# Values estimated by a neural network for materials that may not exist

formula, space group, system, functional, adsorption energy of H by HSE06 [eV]
Ta2GeIr, Fm-3m, (110) surface, an ML model of the study of adsorption in HSE06 (starting from r2SCAN's structures), -0.81